# Learned estimates of DFT results for materials that may not exist (not calculations)

K3Ca2F7 (P-3)
functional: ML-r2SCAN
electronic part of the relative permittivity (ε_el): 1.97

NbS2/ML HfSe2 junction
functional: ML-r²SCAN+rVV10
unrelaxed work of separation W_sep: 0.27 J/m^2

amorphous Ge30Si14S56
functional: ML-r²SCAN+rVV10
remark: a learned potential made the glass
formation energy per atom (E_form): -0.36 eV/atom

monoclinic Sr3Ga2As4 (C2/c), absolute temperature 300 K
functional: ML-r²SCAN+rVV10
isotopically pure lattice thermal conductivity: 1.78 W/(m K)

tetragonal Ti (I4_1/amd), Au as a dilute alloying solute
functional: ML-r2SCAN
ΔH_sol (elemental solute reference): -1.13 eV

amorphous Ta70Fe19H3O8 (ρ = 2.493 g/cm³)
functional: ML-r²SCAN+rVV10
remark: a learned potential made the glass
Young modulus: 181 GPa

β-Al0.75In0.5Ga0.75O3–β-(Al0.625Ga0.375)2O3 heterointerface, pseudomorphic on β-Al1.25Ga0.75O3(001)
functional: an ML model of a dielectric-dependent hybrid + spin-orbit coupling
remark: this method failed a lab check
band offset CBM(β-Al1.25Ga0.75O3) − CBM(β-Al0.75In0.5Ga0.75O3): 1.30 eV

Y2Lu2GaAsO9 (C2/m), neutral As vacancy, As-rich
functional: ML-r2SCAN
defect formation enthalpy ΔH_f: 2.10 eV